Machine-learning estimates, not calculations

Formula, Symmetry, Case, Functional, Result
monoclinic zirconium oxide, P2₁/c, defect pair of an In atom occupying a Zr lattice site and a Sn atom occupying a Zr lattice site, ML-HSE06, complex binding energy for In_Zr× + Sn_Zr× ⇌ (In_Zr-Sn_Zr)× (isolated defects minus complex) 0.15 eV
monoclinic hafnium dioxide, P2₁/c, defect pair of a Mn atom occupying a Hf lattice site and an Y atom occupying a Hf lattice site, estimated HSE06, complex binding energy for Fermi level at the host's own trapped hole's level (isolated defects minus complex) 0.24 eV